Values estimated by a neural network for materials that may not exist (not simulated directly)

When Ca2PdCu3Zn4 in P-4m2 is calculated with ML-r²SCAN, the VLT (10 nm film) is 38 %.
When Ga4Ni5Sn2Pt5 in I4/mmm is calculated with ML-r²SCAN, the VLT (10 nm film) is 29 %.
We ran ML-r²SCAN on Ca2NiAu in P2_1/m and found that its VLT (10 nm film) is 31 %.
We ran ML-r²SCAN on Hf6Cu3Sb2AsRh in P1 and found that its VLT (10 nm film) is 29 %.
When Ti6Co7 in R-3m is calculated with ML-r²SCAN, the VLT (10 nm film) is 17 %.
When Sr2LiCr3 in C2/m is calculated with ML-r²SCAN, the VLT (10 nm film) is 36 %.
We ran ML-r²SCAN on Y12Cu6In in Im-3 and found that its VLT (10 nm film) is 30 %.
When Y2Zr3AlGa2 in P-1 is calculated with ML-r²SCAN, the VLT (10 nm film) is 31 %.